Machine-learning estimates, not calculations

compound; space group; system; functional; migration barrier [eV]
beryllia; P63mc; Ta–vacancy pair moving on the Be sublattice, wurtzite, q=-1; estimated DFT (r2SCAN); 2.48
yttrium(III) oxide; Ia-3; Ar(i) diffusion, bixbyite, q=0; ML-DFT (r2SCAN); 1.36